Estimated by a model fitted to DFT

cubic ScNi2 (100) grown on cubic SrTe (100) | estimated r2SCAN+rVV10 (remark: this method failed a lab check: work of separation) | W_sep 1.43 J m-2
P42/mnm IrO2(100) on Pnma LaAsTe(001) | estimated r2SCAN+rVV10 (remark: this method failed a lab check: work of separation) | W_sep 2.05 J m-2
trigonal Sc2C (0001) grown on cubic MgPd (111) | estimated r2SCAN+rVV10 | W_sep 2.9 J m-2
Pm-3m TiRu(100) on P63/mmc Lu(10-11) | estimated r2SCAN+rVV10 | W_sep 4.77 J m-2